ML-r2SCAN+rVV10 gives MgO–Al2O3 glass (92.5 mol% MgO, 7.5 mol% Al2O3) (remark: a learned potential made the glass) an elastic modulus (E) of 126 GPa.
ML-r2SCAN with HSE06 band edges predicts that the IrSi/ZnO(000-1) contact (remark: this method failed a lab check) has a Schottky barrier Φn of 0.21 eV.